tetragonal Sc5PSe4 (I4/m), (001) surface plane by ML-r²SCAN+rVV10 => specific surface energy 0.71 J/m2
orthorhombic Na3Fe2Se4 (Pnma), (010) surface plane by ML-r²SCAN+rVV10 => specific surface energy 0.43 J/m2